Crystal, Method, Remark, Schottky barrier to the conduction band [eV]
"HoRh(110)/AlPO₄(101̄0) Schottky contact, coincidence cell 2", ML-r2SCAN+rVV10 with HSE06 band edges, this method failed a lab check; 4f levels left out, 0.95
Fm-3m Al(111) on P63/mmc K3P(0001), ML-r2SCAN+rVV10 with HSE06 band edges, this method failed a lab check, 0.50
TmIn₃(100)/Ge(100) Schottky contact, ML-r2SCAN+rVV10 with HSE06 band edges, this method failed a lab check; 4f levels left out, 0.57
Pm-3m RuAl(100) on Pa-3 PtP2(100), ML-r2SCAN+rVV10 with HSE06 band edges, this method failed a lab check, 1.04
TiSi₂(021) [Cmcm]/SrAs(101̄0) Schottky contact, ML-r2SCAN+rVV10 with HSE06 band edges, this method failed a lab check, -0.13
Hf(101̄0)/PbF₂(110) Schottky contact, ML-r2SCAN+rVV10 with HSE06 band edges, this method failed a lab check, 1.71
"Pd(100)/CaO(100) Schottky contact, coincidence cell 2", ML-r2SCAN+rVV10 with HSE06 band edges, this method failed a lab check, 2.98
P42/mnm IrO2(101) on P-3m1 La2O3(0001), ML-r2SCAN+rVV10 with HSE06 band edges, this method failed a lab check, 3.04
Hf(101̄1)/cubic CdS(110) Schottky contact, ML-r2SCAN+rVV10 with HSE06 band edges, this method failed a lab check, -0.13
Ca(111)/ZnSiO₃(100) Schottky contact, ML-r2SCAN+rVV10 with HSE06 band edges, this method failed a lab check, 0.53
Mo₂GaC(0001)/LiI(111) Schottky contact, ML-r2SCAN+rVV10 with HSE06 band edges, this method failed a lab check, 1.75
P63/mmc AlTi4N3(0001) on R-3m Ge4As2Te7(0001), ML-r2SCAN+rVV10 with HSE06 band edges, this method failed a lab check, -0.08
Pd(111)/InNbO₄(110) Schottky contact, ML-r2SCAN+rVV10 with HSE06 band edges, this method failed a lab check, 1.91
P63/mmc Ti3SiC2(0001) on R-3c Al2O3(0001), ML-r2SCAN+rVV10 with HSE06 band edges, this method failed a lab check, 3.25
"C2/m Ni3Sn4(100) on I4/mmm SnF4(001), fit 2", ML-r2SCAN+rVV10 with HSE06 band edges, this method failed a lab check, 0.08
YGa₂(0001)/rhombohedral Al₂O₃(011̄2) Schottky contact, ML-r2SCAN+rVV10 with HSE06 band edges, this method failed a lab check, 2.95
P63/mmc Nb2AlC(10-10) on Pnma BaCO3(101), ML-r2SCAN+rVV10 with HSE06 band edges, this method failed a lab check, 2.01
Cu(100)/SiS₂(010) Schottky contact, ML-r2SCAN+rVV10 with HSE06 band edges, this method failed a lab check, 1.15
Sb₂Te(0001)/MgBr₂(0001) Schottky contact, ML-r2SCAN+rVV10 with HSE06 band edges, this method failed a lab check, 1.85
Co₂B(101)/Te(101̄0) Schottky contact, ML-r2SCAN+rVV10 with HSE06 band edges, this method failed a lab check, 0.28
Au(111)/As₂S₃(010) Schottky contact, ML-r2SCAN+rVV10 with HSE06 band edges, this method failed a lab check, 1.09
C2/m Sr2Ru3O10(10-1) on Fd-3m Co3O4(100), ML-r2SCAN+rVV10 with HSE06 band edges, this method failed a lab check, 1.78
TiSi₂(021) [Cmcm]/Si₂N₂O(110) Schottky contact, ML-r2SCAN+rVV10 with HSE06 band edges, this method failed a lab check, 3.73
Zr₅Te₆(101̄1)/MgSe(100) Schottky contact, ML-r2SCAN+rVV10 with HSE06 band edges, this method failed a lab check, 0.67
PdCoO₂(011̄5)/CdZnTe₂(112) [zincblende (110)] Schottky contact, ML-r2SCAN+rVV10 with HSE06 band edges, this method failed a lab check, 0.74
"Ni₃B(010)/AlN(112̄0) Schottky contact, coincidence cell 2", ML-r2SCAN+rVV10 with HSE06 band edges, this method failed a lab check, 3.00
Hf(0001)/IrP₃(110) Schottky contact, ML-r2SCAN+rVV10 with HSE06 band edges, this method failed a lab check, 0.99
Cu₂SnTe₃(010)/SnO₂(100) Schottky contact, ML-r2SCAN+rVV10 with HSE06 band edges, this method failed a lab check, -0.35
PtGe(101)/InGaSb₂(100) [zincblende (110)] Schottky contact, ML-r2SCAN+rVV10 with HSE06 band edges, this method failed a lab check, -0.01
Ti(101̄0)/BaTaO₃(100) [Pm3̄m] Schottky contact, ML-r2SCAN+rVV10 with HSE06 band edges, this method failed a lab check, 0.81
Fm-3m Au(111) on P4mm BaTiO3(210), ML-r2SCAN+rVV10 with HSE06 band edges, this method failed a lab check, 0.94
NiB(010)/In₄Sn₃O₁₂(001) Schottky contact, ML-r2SCAN+rVV10 with HSE06 band edges, this method failed a lab check, -0.14